Surrogate-model predictions

When vacancy-mediated Ca diffusion on the Ga sublattice in zincblende gallium monophosphide (q = -4) is calculated with surrogate r²SCAN, the migration barrier is 2.23 eV.